Estimates for ideal, clean interfaces

Calculations on the Hf(0001)/OsB2(210) interface with surrogate r2SCAN+rVV10 (remark: this method has passed no lab check, and failed one on pairs that react) yield a W_sep of 5 J/m².